Surrogate-model predictions

| Formula | Method | Remark | Work per unit area to separate the interface into two free surfaces [J m⁻²] |
|---|---|---|---|
| molybdenum dioxide (100) [P4$_{2}$/mnm] on top of molybdenum ditelluride (0001) [P6$_{3}$/mmc] | ML-r²SCAN+rVV10 | this method failed a lab check: work of separation | 0.3 |
| CuAl(001) [C2/m] on top of scandium trialuminide (110) [Pm$\bar{3}$m] | ML-r²SCAN+rVV10 | - | 3.2 |